| Compound | Method | Remark | Schottky barrier height for electrons [eV] |
|---|---|---|---|
| Hf5Ga3 on top of InAlAs2(001) | ML-r2SCAN with HSE06 band edges | this method failed a lab check | 0.5 |